Surrogate-model predictions

{"formula": "Pnma AlO2H(100) on P4/nmm PrSF(001)", "xc": "ML-r2SCAN+rVV10", "work of separation per unit area [J/m2]": 0.37}
{"formula": "P-3m1 SnSe2(0001) on Fmmm Rb2P3(111)", "xc": "ML-r2SCAN+rVV10", "work of separation per unit area [J/m2]": 0.57}
{"formula": "orthorhombic BiNbO4(010) with an orthorhombic ScAlN2(010) [wurtzite (10-10)] overlayer", "xc": "ML-r2SCAN+rVV10", "work of separation per unit area [J/m2]": 1.73}
{"formula": "Pnma Mg2SiO4(101) on F-43m ZnSe(100)", "xc": "ML-r2SCAN+rVV10", "work of separation per unit area [J/m2]": 1.4}